Output of a DFT surrogate for materials that may not exist (not calculations)

At the ML-r2SCAN meta-GGA level, the (201) triclinic Ti$_8$Sc$_7$CrO$_{24}$ surface (space group P-1, triclinic) shows an ionisation energy of 3.4 eV.